Machine-learning estimates, not calculations

Formula, Symmetry, System, Theory, Remark, Result
HfO2, Pca21, "vacancy-mediated Ag_Hf (V_Hf partner) [-6], polar orthorhombic", estimated r2SCAN, -, hopping barrier for long-range diffusion 2.45 eV
alpha-Al2O3, -, nearest-neighbor pair of a N_O substitution and gallium at an aluminum site, ML-HSE06, -, binding energy (Fermi level at the valence band's top) 0 eV
4H-SiC, -, nearest-neighbor pair of a Sr_C substitution and gold on the carbon site, ML-HSE06, -, binding energy of the pair in charge state -3 0.56 eV
beta-Ga2O3, C2/m, one Si atom in place of a host Ga atom and an extra Cr atom between lattice sites side by side, estimated HSE06, shallow levels aren't counted, +2/+1 level relative to the VBM 3.34 eV
bulk hexagonal BN, -, Be on B's site next to interstitial Fe, surrogate HSE06, shallow levels aren't counted, transition level above valence band (0/-1) 4.62 eV
monoclinic ZrO2, P21/c, Mn at a Zr site paired with a Zr vacancy, estimated HSE06, -, binding energy (positive if they attract) (Mn_Zr(0) + v_Zr(0) → Mn_Zr–v_Zr(0)) 0.53 eV
Si-I, -, pair made of the vanadium interstitial and the nickel interstitial, ML-predicted hybrid DFT (HSE06), shallow levels aren't counted, ε(+/0) − Ev 0.89 eV
bixbyite Sc2O3, -, B_Sc-Cl_O pair, surrogate HSE06, shallow levels aren't counted, +1/0 ionization level above the VBM 4.92 eV
alpha-quartz SiO2, P3221, Ga in place of one O atom next to a Ge_Si substitution, surrogate HSE06, -, binding energy (attraction positive) for Ga_O(-1) + Ge_Si(0) → Ga_O–Ge_Si(-1) 0.93 eV
bulk 2H-MoS2, -, complex of Be at a site normally held by Mo and the C interstitial at nearest-neighbour separation, ML-estimated HSE06, -, neutral-state association energy 3.91 eV
LaAlO3, R-3c, "interstitially diffusing Au, q = +3, rhombohedral", surrogate r2SCAN, -, migration barrier 2.51 eV
wurtzite GaN, -, Mn on Ga's site next to Zn on Ga's site, ML-HSE06, -, stabilization energy of the pair in Mn_Ga(0) + Zn_Ga(-1) → Mn_Ga–Zn_Ga(-1) 0.2 eV